Estimates for ideal, clean interfaces

We ran ML-estimated r2SCAN+rVV10 on orthorhombic CaBr2(010) covered by TiSi2(010) (Cmcm) (remark: this method failed a lab check: work of separation) and found that its work of separation per unit area is 0.6 J/m^2.
We ran ML-estimated r2SCAN+rVV10 on monoclinic Ti8Se3(20-1) covered by orthorhombic Cu3Ge(100) and found that its work of separation per unit area is 3.65 J/m^2.
When trigonal CaMg2N2(0001) covered by A15 Nb3Au(111) is calculated with ML-estimated r2SCAN+rVV10 (remark: this method failed a lab check: work of separation), the work of separation per unit area is 2.52 J/m^2.
When tetragonal Hf3Ge2(110) covered by tetragonal NbPd3(112) is calculated with ML-estimated r2SCAN+rVV10, the work of separation per unit area is 4.08 J/m^2.
We ran ML-estimated r2SCAN+rVV10 on P-6m2 LiPd(10-10) on P-6m2 NbN(10-11) and found that its work of separation per unit area is 3.36 J/m^2.
We ran ML-estimated r2SCAN+rVV10 on cubic ScAl3(110) covered by hexagonal Cr2AlC(10-10) and found that its work of separation per unit area is 2.36 J/m^2.
We ran ML-estimated r2SCAN+rVV10 on F-43m GaAs(110) on I-4 ZnIn2Se4(100) and found that its work of separation per unit area is 0.54 J/m^2.
We ran ML-estimated r2SCAN+rVV10 on Cd(0001) on LiF(001) (rock salt structure) (remark: this method failed a lab check: a work of adhesion's change between two substrates) and found that its interface separation energy is 0.28 J/m^2.